* Ba4MgCo3O12 (space group #8): ML-r2SCAN+U estimated dE_g^dir/d ln V 1.65 eV
* CrGaBiO6 (space group #11): ML-r2SCAN+U estimated dE_g^dir/d ln V 1.69 eV
* TiHgS6 (space group #12): ML-r2SCAN+rVV10 estimated dE_g^dir/d ln V 1.06 eV
* SbOF3 (space group #39): ML-r2SCAN+rVV10 estimated dE_g^dir/d ln V 0.54 eV